# Properties predicted by machine learning for possibly hypothetical materials

We ran ML-r²SCAN+SOC on CsRb2Na18Ta3O18 (space group R-3m) and found that its conduction spin splitting coefficient α is 0.0000 eV Å.

We ran ML-r²SCAN+SOC on AgRb3Se2O8 (space group P-3m1) and found that its conduction spin splitting coefficient α is 0.0000 eV Å.

We ran ML-r²SCAN+SOC on La2UP4S15 (space group Pnma) and found that its conduction spin splitting coefficient α is 0.0000 eV Å.

When AgBiSnO3 (space group P21/m) is calculated with ML-r²SCAN+SOC, the conduction spin splitting coefficient α is 0.0000 eV Å.